{"compound": "monoclinic O8P2PuSr", "space_group": "C2/m", "method": "ML-r2SCAN", "effective hole mass [m_e]": 8}
{"compound": "monoclinic manganese zirconium oxide MnZr2O4", "space_group": "Cm", "method": "ML-r2SCAN", "effective hole mass [m_e]": 2.3}
{"compound": "orthorhombic Li2O6PtTe", "space_group": "Pnn2", "method": "ML-r2SCAN", "effective hole mass [m_e]": 3}
{"compound": "rhombohedral rubidium tantalum oxide Rb2Ta4O11", "space_group": "R-3c", "method": "ML-r2SCAN", "effective hole mass [m_e]": 4}
{"compound": "tetragonal sodium barium copper oxide NaBa2CuO4", "space_group": "P4/mmm", "method": "ML-r2SCAN", "effective hole mass [m_e]": 1.8}
{"compound": "Ag2PtBr4", "space_group": "Cc", "method": "ML-r²SCAN+rVV10", "effective hole mass [m_e]": 2.1}
{"compound": "rhombohedral potassium copper chloride K3CuCl5", "space_group": "R3", "method": "ML-r²SCAN+rVV10", "effective hole mass [m_e]": 13}
{"compound": "CsBrO3", "space_group": "Cmc21", "method": "ML-r2SCAN", "effective hole mass [m_e]": 4}